Approximate values from a learned model for real and hypothetical materials (not calculations)

We ran ML-DFT-r2SCAN on Li<sub>2</sub>SrTe<sub>2</sub> [Pnma, No. 62] and found that its electronic permittivity by r2SCAN is 5.31.